Estimated by a model fitted to DFT

Within ML-predicted r²SCAN+rVV10, Fm-3m CaF2(111) on C2/c LaNbO4(22-1) is found to have a work of separation of 1.25 J/m^2.
Within ML-predicted r²SCAN+rVV10, Pb(111) on YF3(001) (β-YF3 structure) (remark: this method failed a lab check: a work of adhesion's change between two substrates) is found to have a work of separation of 0.39 J/m^2.
HfSiS(001) (P4/nmm) deposited on ScNi<sub>2</sub>(100) (Fd-3m) was studied in ML-predicted r²SCAN+rVV10, where its work of separation equals 2.1 J/m^2.
P-3m1 PtSe2(0001) on P-3m1 Hf2N2S(0001) was studied in ML-predicted r²SCAN+rVV10 (remark: this method failed a lab check: work of separation), where its work of separation equals 0.78 J/m^2.
Ti<sub>5</sub>Se<sub>4</sub>(100) (I4/m) deposited on Ni<sub>3</sub>Se<sub>2</sub>(11-20) (R32) was studied in ML-predicted r²SCAN+rVV10, where its work of separation equals 1.69 J/m^2.
Pb(001) on SnO2(100) (rutile structure) was studied in ML-predicted r²SCAN+rVV10 (remark: this method failed a lab check: a work of adhesion's change between two substrates), where its work of separation equals 0.69 J/m^2.
Within ML-predicted r²SCAN+rVV10, SnF<sub>3</sub>(100) (Fm-3m) deposited on MgH<sub>2</sub>(110) (P4<sub>2</sub>/mnm) is found to have a work of separation of 0.84 J/m^2.
Within ML-predicted r²SCAN+rVV10, PtAl(110) (P2<sub>1</sub>3) deposited on Na<sub>2</sub>Te(110) (Fm-3m) (remark: this method failed a lab check: work of separation) is found to have a work of separation of 1.13 J/m^2.
the Al<sub>3</sub>Sc(111)–calcite-type CaCO<sub>3</sub>(10−14) interface was studied in ML-predicted r²SCAN+rVV10 (remark: this method failed a lab check: a work of adhesion's change between two substrates), where its work of separation equals 0.71 J/m^2.
Within ML-predicted r²SCAN+rVV10, MoSi<sub>2</sub>(101) (I4/mmm) deposited on AuI(001) (P4<sub>2</sub>/ncm) (remark: this method failed a lab check: work of separation) is found to have a work of separation of 0.67 J/m^2.
Within ML-predicted r²SCAN+rVV10, YB<sub>4</sub>(001) (P4/mbm) deposited on MgS(100) (Fm-3m) (remark: this method failed a lab check: work of separation) is found to have a work of separation of 1.36 J/m^2.
Ta<sub>2</sub>Ni(110) (I4/mcm) deposited on PdTe(10-10) (P6<sub>3</sub>/mmc) was studied in ML-predicted r²SCAN+rVV10, where its work of separation equals 3.27 J/m^2.
Within ML-predicted r²SCAN+rVV10, AgLaOS(001) (P4/nmm) deposited on Li<sub>2</sub>O(111) (Fm-3m) is found to have a work of separation of 0.78 J/m^2.
Within ML-predicted r²SCAN+rVV10, Fm-3m Rh2P(111) on Pnma NiSi(001) is found to have a work of separation of 2.97 J/m^2.
Within ML-predicted r²SCAN+rVV10, YH<sub>2</sub>(111) (Fm-3m) deposited on Au<sub>2</sub>O<sub>3</sub>(100) (Fdd2) (remark: this method failed a lab check: work of separation) is found to have a work of separation of 5.51 J/m^2.
Within ML-predicted r²SCAN+rVV10, HfB<sub>12</sub>(110) (Fm-3m) deposited on InGaAs<sub>2</sub>(100) (P-4m2) [zincblende (110)] (remark: this method failed a lab check: work of separation) is found to have a work of separation of 2.11 J/m^2.
CrB(111) (Cmcm) deposited on Fe<sub>2</sub>B(101) (I4/mcm) was studied in ML-predicted r²SCAN+rVV10, where its work of separation equals 5.99 J/m^2.
Within ML-predicted r²SCAN+rVV10, MgBr<sub>2</sub>(0001) (P-3m1) deposited on SnO<sub>2</sub>(110) (P4<sub>2</sub>/mnm) is found to have a work of separation of 0.27 J/m^2.
Y<sub>3</sub>Ge<sub>5</sub>(010) (Fdd2) deposited on Nb(110) (Im-3m) was studied in ML-predicted r²SCAN+rVV10, where its work of separation equals 2.97 J/m^2.
Pd(100) (Fm-3m) deposited on AgAlTe<sub>2</sub>(110) (I-42d) was studied in ML-predicted r²SCAN+rVV10 (remark: this method failed a lab check: work of separation), where its work of separation equals 2.2 J/m^2.
Within ML-predicted r²SCAN+rVV10, P-3m1 TiTe2(0001) on Pm-3m Pd3Sn(111) is found to have a work of separation of 1.09 J/m^2.
CaS(100) (Fm-3m) deposited on Na<sub>4</sub>OI<sub>2</sub>(001) (I4/mmm) was studied in ML-predicted r²SCAN+rVV10, where its work of separation equals 0.23 J/m^2.
Within ML-predicted r²SCAN+rVV10, MoGe<sub>2</sub>(100) (Pnma) deposited on LaS(100) (Fm-3m) is found to have a work of separation of 1.9 J/m^2.
Within ML-predicted r²SCAN+rVV10, Hf(10-11) (P6<sub>3</sub>/mmc) deposited on PtGe(011) (Pnma) is found to have a work of separation of 3.66 J/m^2.